Within ML-r2SCAN meta-GGA, Ba2MgReO6 [Immm] is found to have an interband contribution to ε_2 at 0.75 eV of 0.260.